Values estimated by a neural network for known or invented materials:

When ThAl [Pbcm] is calculated with ML-r2SCAN meta-GGA, the longitudinal sound velocity vL is 4.0 km/s.
When TiTa₂N₄ [Cmcm] is calculated with ML-r2SCAN meta-GGA, the longitudinal sound velocity vL is 7.1 km/s.
When Sc₄SiSbS₂ [P2/m] is calculated with ML-r²SCAN+rVV10, the longitudinal sound velocity vL is 6.3 km/s.
When TaNi₄Al₅ [P4/mmm] is calculated with ML-r2SCAN meta-GGA, the longitudinal sound velocity vL is 6.4 km/s.
We ran ML-r2SCAN meta-GGA on La₂Pt₄AuTe₃ [P-4m2] and found that its longitudinal sound velocity vL is 3.4 km/s.
We ran ML-r2SCAN meta-GGA on NbSiCrMn [F-43m] and found that its longitudinal sound velocity vL is 6.9 km/s.
When YPdCuIr₂ [I-4m2] is calculated with ML-r2SCAN meta-GGA, the longitudinal sound velocity vL is 4.5 km/s.
We ran ML-r2SCAN meta-GGA on VCrRhPd [Pmmm] and found that its longitudinal sound velocity vL is 5.6 km/s.